ML-r2SCAN predicts that Au2Be2CoNi [No. 20] has a bulk modulus −V(∂P/∂V) of 161 GPa.